# Values estimated by a neural network for materials that may not exist

Formula, Symmetry, Case, Method, Remark, Result
Dy2Ru2BeGe3, Amm2, "neutral dysprosium-site vacancy, dysprosium chemical potential at its upper limit", ML-r2SCAN meta-GGA, -, ΔEf 4.15 eV
Mg4In5Al (10-2), P-1, -, ML-r2SCAN meta-GGA, -, workfunction 3.85 eV
trigonal CaZn2As2(0001) with a hexagonal Ru(10-11) overlayer, -, -, ML-r²SCAN+rVV10 with HSE06 band edges, this method failed a lab check, n-type SBH 0.53 eV
La, P63/mmc, dilute Ga solute, ML-r2SCAN meta-GGA, -, solution energy referenced to the solute's elemental chemical potential -0.91 eV